Estimates for ideal, clean interfaces

tetragonal tellurium dioxide (101)/chalcopyrite silver indium telluride (001) | ML-predicted r2SCAN+rVV10 | work of separation W_sep: 0.22 J/m²
cubic lanthanum dihydride (110)/rhombohedral copper aluminum oxide (011̄2) | ML-predicted r2SCAN+rVV10 (remark: this method failed a lab check: work of separation) | work of separation W_sep: 1 J/m²
cubic sodium selenide (110)/cubic rubidium chloride (100) | ML-predicted r2SCAN+rVV10 | work of separation W_sep: 0.39 J/m²
hexagonal ZrNi₃(0001)/cubic lanthanum nitride (100) | ML-predicted r2SCAN+rVV10 (remark: this method failed a lab check: work of separation) | work of separation W_sep: 1.82 J/m²
cubic yttrium dodecaboride (100)/NaCl-type ThGe(100) | ML-predicted r2SCAN+rVV10 | work of separation W_sep: 2.52 J/m²
Fm-3m ThO2(110) on P63mc ZnO(11-20) | ML-predicted r2SCAN+rVV10 | work of separation W_sep: 1.23 J/m²
Cmcm BaPd(010) on Im-3m Na(110) | ML-predicted r2SCAN+rVV10 | work of separation W_sep: 0.45 J/m²
cubic scandium trialuminide (110)/fcc palladium(111) | ML-predicted r2SCAN+rVV10 | work of separation W_sep: 4.34 J/m²
silicon carbide (110) [F4̄3m]/orthorhombic barium metaplumbate (121) | ML-predicted r2SCAN+rVV10 | work of separation W_sep: 2.56 J/m²
hexagonal palladium monotelluride (101̄0)/rhombohedral indium monoselenide (0001) | ML-predicted r2SCAN+rVV10 (remark: this method failed a lab check: work of separation) | work of separation W_sep: 0.23 J/m²
monoclinic tantalum diarsenide (101̄)/body-centered tetragonal indium(001) | ML-predicted r2SCAN+rVV10 | work of separation W_sep: 1.03 J/m²
Ca(111) on NaTaO3(010) (orthorhombic perovskite structure) | ML-predicted r2SCAN+rVV10 (remark: this method failed a lab check: a work of adhesion's change between two substrates) | work of separation W_sep: 1.07 J/m²
hexagonal NdGa₂(101̄1)/antifluorite lithium oxide (111) | ML-predicted r2SCAN+rVV10 (remark: this method failed a lab check: work of separation) | work of separation W_sep: 0.72 J/m²
iridium(111) on top of ε-TaN-type tantalum nitride (101̄1) | ML-predicted r2SCAN+rVV10 (remark: this method has passed no lab check, and failed one on pairs that react) | work of separation W_sep: 3.82 J/m²
bcc chromium(110)/orthorhombic phosphorus pentoxide (100) | ML-predicted r2SCAN+rVV10 (remark: this method failed a lab check: work of separation) | work of separation W_sep: 0.44 J/m²
cubic ruthenium aluminide (110)/tetragonal BaHfN₂(001) | ML-predicted r2SCAN+rVV10 (remark: this method failed a lab check: work of separation) | work of separation W_sep: 1.14 J/m²
P-3m1 MgBe2N2(10-11) on Pa-3 RuS2(100) | ML-predicted r2SCAN+rVV10 | work of separation W_sep: 0.74 J/m²
orthorhombic strontium pyroniobate (010)/cubic copper niobium selenide (110) | ML-predicted r2SCAN+rVV10 | work of separation W_sep: 0.64 J/m²
rhombohedral bismuth(0001)/cubic iridium(111) | ML-predicted r2SCAN+rVV10 | work of separation W_sep: 1.7 J/m²
hexagonal NbAu₂(112̄0)/orthorhombic cobalt monoboride (210) | ML-predicted r2SCAN+rVV10 | work of separation W_sep: 3.68 J/m²
Fm-3m Au(100) on Pnma Sb2Se3(101) | ML-predicted r2SCAN+rVV10 (remark: this method failed a lab check: work of separation) | work of separation W_sep: 0.87 J/m²
trigonal CaMg₂Bi₂(0001)/rhombohedral GST124(0001) | ML-predicted r2SCAN+rVV10 | work of separation W_sep: 0.4 J/m²
hexagonal palladium silicide (112̄1)/cubic Ir₃Ge₇(110) | ML-predicted r2SCAN+rVV10 | work of separation W_sep: 2.47 J/m²
fcc platinum(111)/orthorhombic indium monosulfide (100) | ML-predicted r2SCAN+rVV10 (remark: this method failed a lab check: work of separation) | work of separation W_sep: 1.38 J/m²